Machine-learning estimates, not calculations

cubic Laves phase PrPt₂(100) deposited on orthorhombic Cr₃C₂(100) / estimated r2SCAN+rVV10 / work of separation per unit area 3.89 J m⁻²
tetragonal AlGaAs₂(112) [zincblende (110)] deposited on orthorhombic AlGaN₂(100) [wurtzite (11-20)] / estimated r2SCAN+rVV10 / work of separation per unit area 1.28 J m⁻²
cubic CoSi₂(110) deposited on rhombohedral CaPtF₆(011̄2) / estimated r2SCAN+rVV10 (remark: this method failed a lab check: work of separation) / work of separation per unit area 1.46 J m⁻²
cubic HfB₁₂(110) deposited on fluorite-type PtIn₂(110) / estimated r2SCAN+rVV10 / work of separation per unit area 2.48 J m⁻²
trigonal MgBe₂N₂(0001) deposited on monoclinic PbTi₃O₇(001) / estimated r2SCAN+rVV10 / work of separation per unit area 1.1 J m⁻²
cubic LaSn₃(100) deposited on tetragonal InBi(001) / estimated r2SCAN+rVV10 / work of separation per unit area 0.95 J m⁻²
orthorhombic RuGa₂(111) deposited on orthorhombic GeSe(100) / estimated r2SCAN+rVV10 / work of separation per unit area 1 J m⁻²
monoclinic Ni₃Sn₄(201̄) deposited on MAX-phase Ti₂GaN(0001) / estimated r2SCAN+rVV10 / work of separation per unit area 3.77 J m⁻²
trigonal CaI₂(0001) deposited on cubic C(111) / estimated r2SCAN+rVV10 / work of separation per unit area 0.5 J m⁻²
tetragonal Nb₃B₂(110) deposited on antifluorite Rh₂P(111) / estimated r2SCAN+rVV10 / work of separation per unit area 3.84 J m⁻²
orthorhombic YGe(001) deposited on hexagonal NiSb(101̄0) / estimated r2SCAN+rVV10 / work of separation per unit area 1.59 J m⁻²
fcc Al(100) deposited on tetragonal SrWO₄(112) / estimated r2SCAN+rVV10 (remark: this method failed a lab check: work of separation) / work of separation per unit area 0.59 J m⁻²